Estimated by a model fitted to DFT

zinc-blende InP, substitutional Fe on the In sublattice beside As at an In site by estimated HSE06 => binding energy (positive if they attract) (Fermi level at the valence band's top) 0.04 eV
zinc-blende GaAs, Cu_Ga substitutional defect in the first coordination shell of an interstitial Na atom by estimated HSE06 => complex binding energy with E_F at mid-gap 0.85 eV
α-quartz SiO2, Sr on Si's site next to interstitial O by ML-predicted HSE06 => binding energy of the neutral pair 2.63 eV
wurtzite GaN (P63mc), Mg substituting for Ga directly beside the H_i defect by ML-predicted HSE06 => stabilization energy of the pair in Mg_Ga(-1) + H_i(+1) → Mg_Ga–H_i(0) 1.12 eV
β-Ga2O3 (C2/m), As on O's site next to F on O's site by ML-estimated HSE06 => binding energy (positive if they attract) (Fermi level at the conduction band's bottom) 0.72 eV
zincite (ZnO), extra Mn atom between lattice sites in the first coordination shell of a single Na interstitial by ML-HSE06 => fixed-charge binding energy (q = +4) -1.15 eV
wurtzite AlN, single Y atom replacing Al paired with substitutional Zn on the Al site at nearest-neighbour distance by ML-estimated HSE06 => binding energy for E_F pinned at the conduction band's bottom 0.05 eV
HfO2 (Pca21), nearest-neighbor pair of a W atom occupying a Hf site and a Si atom occupying a Hf site by surrogate HSE06 => binding energy, neutral complex from neutral partners 0.14 eV
bixbyite In2O3, La substituting for In and Ga on the In sublattice side by side by surrogate HSE06 => binding energy of the 0 complex 0.16 eV
4H-SiC, Mn interstitial adjacent to K substituting for C by estimated HSE06 => charge-neutral pair binding energy 3.3 eV
cassiterite (SnO2), first-neighbour pair formed by the Br_O substitutional defect and a single Sn vacancy by ML-HSE06 => binding energy of the complex formed via Br_O(+1) + v_Sn(0) → Br_O–v_Sn(+1) 3.24 eV
monoclinic ZrO2 (P21/c), Ba on Zr's site next to interstitial Co by surrogate HSE06 => association energy for Ba_Zr(0) + Co_i(+2) → Ba_Zr–Co_i(+2) 0.59 eV
bulk 2H-WS2, complex of a vacant sulfur site and a Ni_i interstitial by ML-HSE06 => binding energy associated with v_S(0) + Ni_i(0) → v_S–Ni_i(0) 1.14 eV
h-BN, Ba_B-C_N complex by ML-predicted HSE06 => pair binding energy at total charge 0 1.7 eV
silicon, nearest-neighbor pair of interstitial Ni and interstitial Fe by ML-estimated HSE06 => equilibrium binding energy at the conduction band's bottom 0.18 eV
InGaZnO4 (P2/m), complex of substitutional Sr on the In sublattice and a vacant Ga site, an ordered alloy by ML-predicted HSE06 => pair binding energy for a Fermi level at mid-gap 0.58 eV
C (Fd-3m), arsenic replacing a carbon atom paired with an extra, interstitial manganese atom by estimated HSE06 => binding energy with the Fermi level at the conduction band's bottom 2.24 eV
zinc-blende GaP, substitutional Te on the P site next to W occupying one Ga site by estimated HSE06 => complex binding energy, Te_P(+1) + W_Ga(+1) → Te_P–W_Ga(+2) -0.12 eV
anatase TiO2, complex of substitutional B on the Ti sublattice and substitutional Hf on the Ti sublattice by ML-estimated HSE06 => binding energy associated with B_Ti(0) + Hf_Ti(0) → B_Ti–Hf_Ti(0) 0.13 eV
In0.5Ga0.5As, with In and Ga in alternate (001) planes (the real alloy is mostly random), C on Ga's site next to interstitial Mn by ML-estimated HSE06 => binding energy (positive if they attract) (C_Ga(+1) + Mn_i(0) → C_Ga–Mn_i(+1)) 0.43 eV
cubic BAs (F-43m), oxygen atom at an interstitial site beside a chromium atom at an interstitial site by surrogate HSE06 => reaction energy gain for Cr_i(0) + O_i(0) → Cr_i–O_i(0) 0.57 eV
SiGe, ordered as zinc blende (the real alloy is random), K_i-Na_i complex by ML-estimated HSE06 => energy gain upon K_i(+1) + Na_i(+1) + 2 e⁻ → K_i–Na_i(0) 0.09 eV
beta-Si3N4 (P63/m), complex of Ga at a site normally held by Si and substitutional C on the Si site at nearest-neighbour separation by surrogate HSE06 => binding energy associated with C_Si(-2) + Ga_Si(-1) → C_Si–Ga_Si(-3) -0.63 eV
zinc-blende ZnSe (F-43m), Br on Se's site next to Na on Zn's site by ML-estimated HSE06 => binding energy associated with Br_Se(+1) + Na_Zn(-1) → Br_Se–Na_Zn(0) 0.73 eV